- ScCo on InP(001): ML-r²SCAN interfacial energy σ -0.55 J/m^2
- RhTe/GaP(110): ML-r²SCAN interfacial energy σ 0.45 J/m^2